Surrogate-model predictions

4H-CSi, B–Bi complex (B_Si–Bi_Si) by ML-DFT-HSE06 => binding energy of the complex (neutral pair from neutral constituents, > 0 is attractive) 3.06 eV